Machine-learning estimates, not calculations

According to ML-predicted DFT (r2SCAN), N migration by the vacancy mechanism in AlAs in F-43m (zinc-blende, on As's site, paired with a vacancy of As, charge -1) has a migration barrier of 2.59 eV.
At the surrogate DFT (r2SCAN) level, interstitial S (Sᵢ) diffusion in zinc-blende gallium(III) arsenide (+2 charge state) shows a migration barrier of 1.1 eV.
According to estimated DFT (r2SCAN), interstitial N (Nᵢ) diffusion in corundum aluminum oxide (-1 charge state) has a migration barrier of 1.68 eV.
At the ML-estimated DFT (r2SCAN) level, interstitial Cr (Crᵢ) diffusion in orthorhombic disilicon dinitride oxide (+3 charge state) shows a migration barrier of 0.72 eV.
At the surrogate DFT (r2SCAN) level, interstitial Fe (Feᵢ) diffusion in anatase titania (+2 charge state) shows a migration barrier of 0.82 eV.
According to surrogate DFT (r2SCAN), interstitial F (Fᵢ) diffusion in zinc-blende ZnS (+1 charge state) has a migration barrier of 1.23 eV.
At the ML-estimated DFT (r2SCAN) level, interstitial Sn (Snᵢ) diffusion in bulk 2H-tungsten disulphide (+2 charge state) shows a migration barrier of 1.52 eV.
At the estimated DFT (r2SCAN) level, migration of the Re_Si–V_Si pair in 3C-silicon carbide (+2 charge state) shows a migration barrier of 5.42 eV.
At the ML-hybrid DFT (HSE06) level, interstitial N (Nᵢ) diffusion in zinc-blende cadmium telluride (-1 charge state) shows a migration barrier of 1.02 eV.
According to estimated DFT (r2SCAN), Cu migration by the interstitial mechanism in HfZrO4 in Pc (ordered ferroelectric, charge +1) has a migration barrier of 1.16 eV.
According to ML-predicted DFT (r2SCAN), interstitial Ta (Taᵢ) diffusion in zinc-blende ZnSe (+1 charge state) has a migration barrier of 1.16 eV.
At the ML-predicted DFT (r2SCAN) level, P migration by the vacancy mechanism in Y2O3 in Ia-3 (bixbyite, on O's site, paired with a vacancy of O, charge +3) shows a migration barrier of 1.86 eV.
According to estimated DFT (r2SCAN), interstitial Hf (Hfᵢ) diffusion in diamond-cubic silicon (+2 charge state) has a migration barrier of 1.95 eV.
According to surrogate DFT (r2SCAN), migration of the Be_Y–V_Y pair in rhombohedral yttrium oxyfluoride (-4 charge state) has a migration barrier of 2.5 eV.
According to surrogate DFT (r2SCAN), migration of the In_Be–V_Be pair in wurtzite beryllia (-3 charge state) has a migration barrier of 2.19 eV.
According to ML-estimated DFT (r2SCAN), N migration by the vacancy mechanism in GaP in F-43m (zinc-blende, on P's site, paired with a vacancy of P, charge +1) has a migration barrier of 2.73 eV.
At the estimated hybrid DFT (HSE06) level, interstitial Br (Brᵢ) diffusion in zinc-blende boron nitride (+1 charge state) shows a migration barrier of 2.55 eV.
According to ML-predicted DFT (r2SCAN), As migration by the interstitial mechanism in La2O3 in P-3m1 (hexagonal, charge +1) has a migration barrier of 0.97 eV.
At the surrogate DFT (r2SCAN) level, interstitial Si (Siᵢ) diffusion in diamond-cubic germanium (+2 charge state) shows a migration barrier of 0.98 eV.
According to surrogate hybrid DFT (HSE06), migration of the Ca_Zr–V_Zr pair in monoclinic zirconium dioxide (-6 charge state) has a migration barrier of 2.48 eV.
According to ML-predicted DFT (r2SCAN), migration of the K_Ni–V_Ni pair in fcc nickel has a migration barrier of 1.68 eV.
According to ML-DFT (r2SCAN), interstitial Au (Auᵢ) diffusion in zinc-blende indium(III) phosphide (+1 charge state) has a migration barrier of 0.65 eV.
According to ML-DFT (r2SCAN), Se migration by the interstitial mechanism in GaSb in F-43m (zinc-blende, charge 0) has a migration barrier of 0.88 eV.
According to ML-estimated DFT (r2SCAN), interstitial Ar (Arᵢ) diffusion in zircon-type hafnium orthosilicate (neutral) has a migration barrier of 0.15 eV.